(011) AcScV2O8 surface (P21/c, No. 14) by ML-RPBE → adsorption energy of H by RPBE 0.09 eV
(10-11) K2Ba3Ag18 surface (R-3m, No. 166) by ML-RPBE → adsorption energy of H by RPBE -0.05 eV
(0001) CaMgTi3CuN6 surface (P-3m1, No. 164) by ML-r²SCAN → adsorption energy of F by r2SCAN -0.50 eV
(0001) Mg4Al12CuIr3Au14 surface (P-3m1, No. 164) by ML-r²SCAN → adsorption energy of H by r2SCAN 0.08 eV
(01-12) Mg2Ti9N10 surface (P-3m1, No. 164) by an ML model of the study of adsorption in HSE06 (starting from r2SCAN's structures) → adsorption energy of H by HSE06 -0.42 eV
Cs2U2O7 (caesium diuranate) (C2/m, No. 12), (131) surface by ML-RPBE → adsorption energy of N by RPBE 2.53 eV
(103) LaRhGe surface (P4/nmm, No. 129) by ML-RPBE → adsorption energy of OH by RPBE -1.45 eV
(001) Nd2Ni2Al surface (Immm, No. 71) by an ML model of the study of adsorption in HSE06+D4 (starting from r2SCAN's structures) → adsorption energy of H by HSE06+D4 -0.57 eV
(0001) Zn3Si surface (P63/mmc, No. 194) by an ML model of the study of adsorption in HSE06 (starting from r2SCAN's structures) → adsorption energy of S by HSE06 -0.55 eV
(113) Hf4RuCu surface (P4/mmm, No. 123) by an ML model of the study of adsorption in HSE06+D4 (starting from r2SCAN+rVV10's structures) → adsorption energy of H by HSE06+D4 -1.24 eV
(001) La4Ni3Zn surface (Pmm2, No. 25) by ML-RPBE → adsorption energy of OH by RPBE -1.67 eV
(211) Ca2NbGe2 surface (P4/mbm, No. 127) by an ML model of the study of adsorption in HSE06+D4 (starting from r2SCAN's structures) → adsorption energy of O by HSE06+D4 -2.74 eV
(001) Nb11Rh4 surface (P42/mnm, No. 136) by ML-r²SCAN → adsorption energy of F by r2SCAN -2.39 eV
(110) TiVRe2 surface (Fm-3m, No. 225) by ML-RPBE → adsorption energy of H by RPBE -0.91 eV
(112) BaY4Te6 surface (Cmcm, No. 63) by ML-r²SCAN → adsorption energy of O by r2SCAN -1.91 eV
(211) Hf2RhGe2 surface (P4/mbm, No. 127) by ML-RPBE → adsorption energy of N by RPBE -1.37 eV
Ca3InN (Cmcm), (130) surface by ML-r²SCAN → adsorption energy of F by r2SCAN -2.97 eV
ZrO2 (zirconium oxide) (Pnma, No. 62), (011) surface by ML-r²SCAN → adsorption energy of F by r2SCAN 1.12 eV
(0001) Cs3Ag3As2 surface (R-3m, No. 166) by ML-RPBE → adsorption energy of HCOO by RPBE -0.93 eV
Cs2TaI4F2 (I4/mmm), (101) surface by an ML model of the study of adsorption in HSE06 (starting from r2SCAN+rVV10's structures) → adsorption energy of CO by HSE06 -0.11 eV
(001) Pr4Fe3CoH9Ir3 surface (Imma, No. 74) by ML-RPBE → adsorption energy of H by RPBE -0.41 eV
(21-30) ZrTi2 surface (P63/mmc, No. 194) by ML-RPBE → adsorption energy of N by RPBE -3.19 eV
HfTa2Te2 (I4mm), (112) surface by an ML model of the study of adsorption in HSE06+D4 (starting from r2SCAN's structures) → adsorption energy of N by HSE06+D4 -2.00 eV
(0001) Ta3W2Mo4 surface (P-3m1, No. 164) by ML-r²SCAN → adsorption energy of OOH by r2SCAN 1.96 eV